Estimates, from a fitted model

# ML-estimated volume per atom [Å^3]; ML-estimated modulus of compression [gigapascals]; ML-estimated characteristic Debye temperature [K]; ML-estimated tensile modulus [GPa]
GaO₂ | 10.30 193 580 220
Na4Br2OsO4 | 18.37 27.3 220 35
Yb₄ZrTl₂PbS₁₀ | 24.2 55 220 68
B3BrPr2 | 17.67 86 370 130
Er₂InGe₂ (P4/mbm) | 21.9 76 230 90
Na₃SbF₆ (P2₁/c) | 14.51 29.5 300 39
ZnP2H16C5O9F2 | 9.16 19.7 340 25
MgZr₂BeO₆ | 10.63 171 630 250
Mn₅P₄H₂₂O₂₆ | 9.11 44.9 440 58
Yb₂Pb₂O₅S₂ | 16.52 85 260 100
Cs₂KInF₆ | 19.69 34.2 240 44
BNiC₂N₄HS₂ | 14.72 22.0 300 34
Zr₆Ag₂SnH₁₂N₁₄ | 10.07 95 420 110
Li2MoSeO6 | 12.67 36.9 340 56
CrAg₇SnAs₂S₁₀ | 21.5 45.3 190 41
Ba0.8Sr0.2Zr0.1Ti0.9O3 | 12.87 124 420 180